Estimates, from a fitted model

Columns: ML-estimated fundamental gap [electron volts]; ML-estimated thermal conductivity λ [W/(m K)]; ML-estimated formation enthalpy [eV per atom]; ML-estimated volume per atom [Å³ per atom]; ML-estimated hardness [GPa]
KNi4C0.12P2.88O12: 4.27 3.65 -2.09 11.4 7.3
GdV2BiS0.4O7.6: 2.17 1.47 -2.52 13.5 4.76
Gd2YCrO6: 3.35 2.60 -3.52 12.6 10.6
W0.13Rh0.87O1.96: 1.02 11.0 -1.10 10.5 13.0
CuAg2SbS3: 1.66 0.311 -0.24 21 1.40
PbKCl3: 3.57 0.53 -1.63 29 0.366
ZnIn2Se3.18Te0.82: 1.71 1.90 -0.66 28 1.85
ScRhS3: 0.98 4.56 -1.33 17.9 4.86
HfRbBr4: 1.70 0.52 -1.79 33 0.87
Sr2Lu0.1Y0.9GaTe5: 1.16 0.72 -1.41 33 1.99
AgSnPrO3: 2.35 1.38 -2.09 16.7 4.12
orthorhombic In4O2.94S0.06 (No. 58): 1.34 2.14 -1.27 17.9 3.93
GaNaSe2: 2.93 1.62 -1.02 24 1.31
ReH9Si4SO3: 3.59 2.21 -0.72 13.3 2.08
YWN3: 2.02 7.4 -1.06 14.3 8.3
LiHoTe2W3O17: 3.63 1.97 -2.07 12.7 6.2